Rough figures, taken from calculations and perturbed at random

formula  case  method  result
β-Ga2O3  substitutional fluorine on the oxygen sublattice next to a lithium atom occupying a gallium site  approximate HSE06  distance of the +1/0 level below the conduction band 2.81 eV
4H-SiC  vacant C site adjacent to the Ti_Si substitutional defect  approximate HSE06  distance of the +2/+1 level below the conduction band 1.88 eV